A fitted model's guesses for real and hypothetical materials.

Sc2Mg2Fe (P4/mbm, no. 127), (201) facet | ML-RPBE | RPBE-calculated hydrogen adsorption energy ΔE_H* -0.71 eV
ML ZrSe2/Ti2CCl2 | ML-r2SCAN+rVV10 with HSE06 band edges (remark: this method failed a lab check) | n-type Schottky barrier 0.23 eV
ML BiOCl/PtTe | ML-r2SCAN+rVV10 | unrelaxed work of separation W_sep 0.23 J/m²
(Ga2O3)0.51(Ta2O5)0.49 glass | ML-r2SCAN+rVV10 (remark: a learned potential made the glass) | dens. 6.49 g/cm^3
K4EuV2S8 (Ibam, no. 72), at 300 K | ML-r2SCAN+rVV10 | lattice thermal conductivity without isotope scattering 0.73 W/m·K
cubic BN(110)/TiS3(001) interface | ML-r2SCAN+rVV10 with HSE06 band edges | valence band discontinuity ΔE_v (positive if higher in BN) -1.87 eV
ZrRu2 on InAlP2(001) | ML-r2SCAN with HSE06 band edges (remark: this method failed a lab check) | n-type Schottky barrier 0.93 eV
Si25Te50Se22S3 glass (at.%) | ML-hybrid DFT (HSE06) (remark: a learned potential made the glass) | estimated band gap excluding tail states 1.90 eV
KUOS2 (P21/m) | ML-r2SCAN+rVV10 | estimated bandgap energy 1.20 eV
Ag3V(SO4)3 (P-1), (110) surface | ML-DFT (r2SCAN) | ionization potential (IP) 6.06 eV
CsCrTa2S7 (Fdd2, no. 43) | ML-r2SCAN and HSE06 | ε(0) 14.5
CaHf2N3 (Immm, no. 71), (110) facet | ML-RPBE | RPBE-calculated oxygen adsorption energy ΔE_O* -1.49 eV
Pb2LuAl3O8 (Pn-3m, no. 224) | ML-DFT (r2SCAN) | clamped-ion permittivity ε_∞ computed with the r2SCAN functional 3.65
Ga2HgTeSe3S3 (P-1, no. 2), (-111) facet | ML-DFT (r2SCAN) | surface energy per unit area 0.20 J/m²
Ti(Se2O5)(SeO4) (Cc, no. 9) | ML-DFT (r2SCAN) | valence-band hole effective mass 5.5 m0
alpha-magnesium sulphate, substitutional Au impurity at the Mg site | ML-hybrid DFT (HSE06) (remark: further charges may be stable) | transition level ε(0/1-) measured from the VBM 3.58 eV
C4H8CuF2N2O2 (P21/c) | ML-r2SCAN and r2SCAN+rVV10 | ε(0) 4.29
KTa0.25Nb0.75O3/PbHfO3 on SrSnO3(001) | an ML model of a dielectric-dependent hybrid + SOC (remark: this method failed a lab check) | valence band discontinuity ΔE_v (positive if higher in KTa0.25Nb0.75O3) -0.69 eV
La4MnSe7 (Cm, no. 8), (001) facet, from the bulk band edges | ML-r2SCAN+rVV10 | ionization potential (IP) 5.26 eV
Ga2CS (I-42d, no. 122), S-on-Ga antisite defect | ML-hybrid DFT (HSE06) (remark: further charges may be stable) | transition level ε(1+/0) measured from the VBM 0.69 eV
Mg in Ru at 400 K | ML-DFT (r2SCAN) | GB segregation free energy -0.60 eV
Ba12Ga3O5 (P-1) | ML-r2SCAN+rVV10 | heat of formation -1.57 eV/atom
Ca3Ga8Al2Sn3P16 (Pmn21, no. 31) | ML-DFT (r2SCAN) | shear modulus G 39.1 GPa
Mo(110) bonded to LiNbO3(11−20) | ML-r2SCAN+rVV10 with HSE06 band edges | n-type Schottky barrier 0.87 eV